Estimates for ideal, clean interfaces

With ML-predicted r²SCAN+rVV10, we obtain for Pnma Fe3C(010) on P63/mmc Zn(0001) a work per unit area to separate the interface into two free surfaces of 3.28 J/m². Calculations on I4/mcm Ta5Ge3(110) on Pm-3n Mo3Ge(100) with ML-predicted r²SCAN+rVV10 yield a work per unit area to separate the interface into two free surfaces of 4.72 J/m². With ML-predicted r²SCAN+rVV10, we obtain for MnPt(001) [P4/mmm] on an Al(110) [Fm-3m] substrate a work per unit area to separate the interface into two free surfaces of 3.64 J/m². With ML-predicted r²SCAN+rVV10, we obtain for Sr3SiO(001) [Pnma] on a Sr2SnS4(100) [Ama2] substrate a work per unit area to separate the interface into two free surfaces of 1.44 J/m². With ML-predicted r²SCAN+rVV10, we obtain for Rh(111) on top of baddeleyite-type ZrO2(001) (remark: this method failed a lab check: a work of adhesion's change between two substrates) a reversible work per unit area to separate the interface into two free surfaces of 1.63 J/m². Calculations on Ga(001) [Cmce] on a La2Zr2O7(110) [Fd-3m] substrate with ML-predicted r²SCAN+rVV10 (remark: this method failed a lab check: work of separation) yield a work per unit area to separate the interface into two free surfaces of 0.67 J/m². Calculations on I41/a CaZnF4(101) on I-42d CuAlS2(101) with ML-predicted r²SCAN+rVV10 yield a work per unit area to separate the interface into two free surfaces of 1.35 J/m². Calculations on TbAs(100) [Fm-3m] on a VB(010) [Cmcm] substrate with ML-predicted r²SCAN+rVV10 yield a work per unit area to separate the interface into two free surfaces of 2.99 J/m². With ML-predicted r²SCAN+rVV10, we obtain for Rb2HgO2(001) [I4/mmm] on a KErS2(0001) [R-3m] substrate a work per unit area to separate the interface into two free surfaces of 0.51 J/m². With ML-predicted r²SCAN+rVV10, we obtain for P-3m1 SiTe2(0001) on Pbcn V2C(010) a work per unit area to separate the interface into two free surfaces of 2.62 J/m². With ML-predicted r²SCAN+rVV10, we obtain for SnTe(100) [Fm-3m] on a BeO(11-20) [P6_3mc] substrate a work per unit area to separate the interface into two free surfaces of 0.31 J/m². Calculations on NiAl(110) [Pm-3m] on an AgIn5Se8(001) [P-42m] substrate with ML-predicted r²SCAN+rVV10 (remark: this method failed a lab check: work of separation) yield a work per unit area to separate the interface into two free surfaces of 0.69 J/m². With ML-predicted r²SCAN+rVV10, we obtain for Tc(10-10) [P6_3/mmc] on a BaSnO3(110) [Pm-3m] substrate (remark: this method failed a lab check: work of separation) a work per unit area to separate the interface into two free surfaces of 2.43 J/m². Calculations on Pd4Se(001) [P-42_1c] on a 4H SiC(11-20) substrate with ML-predicted r²SCAN+rVV10 (remark: this method failed a lab check: work of separation) yield a work per unit area to separate the interface into two free surfaces of 3.5 J/m². With ML-predicted r²SCAN+rVV10, we obtain for MgB2(0001) [P6/mmm] on a SnO(001) [P4/nmm] substrate (remark: this method failed a lab check: work of separation) a work per unit area to separate the interface into two free surfaces of 1.52 J/m². Calculations on BaAg5(10-10) [P6/mmm] on a Sb(0001) [R-3m] substrate with ML-predicted r²SCAN+rVV10 yield a work per unit area to separate the interface into two free surfaces of 0.94 J/m². Calculations on W(100) [Im-3m] on a Pd(100) [Fm-3m] substrate with ML-predicted r²SCAN+rVV10 yield a work per unit area to separate the interface into two free surfaces of 5.36 J/m². Calculations on Fm-3m Rh(100) on Pa-3 MgTe2(100) with ML-predicted r²SCAN+rVV10 (remark: this method failed a lab check: work of separation) yield a work per unit area to separate the interface into two free surfaces of 2.36 J/m². Calculations on BiNbO4(010) [Pnna] on a BaBr2(001) [Pnma] substrate with ML-predicted r²SCAN+rVV10 yield a work per unit area to separate the interface into two free surfaces of 0.34 J/m². Calculations on ThGe(100) [Fm-3m] on a Mg(10-10) [P6_3/mmc] substrate with ML-predicted r²SCAN+rVV10 yield a work per unit area to separate the interface into two free surfaces of 1.45 J/m². Calculations on TaN(11-20) [P-62m] on an YPd3(100) [Pm-3m] substrate with ML-predicted r²SCAN+rVV10 yield a work per unit area to separate the interface into two free surfaces of 3.02 J/m². With ML-predicted r²SCAN+rVV10, we obtain for Ga(010) on top of Nb2C(01−11) (remark: this method has passed no lab check, and failed one on pairs that react) a reversible work per unit area to separate the interface into two free surfaces of 2.77 J/m². Calculations on P-4m2 HgCdTe2(100) [zincblende (110)] on Fm-3m LiBr(100) with ML-predicted r²SCAN+rVV10 yield a work per unit area to separate the interface into two free surfaces of 0.19 J/m². With ML-predicted r²SCAN+rVV10, we obtain for V3Sb(100) [Pm-3n] on a Pd(111) [Fm-3m] substrate a work per unit area to separate the interface into two free surfaces of 4.22 J/m².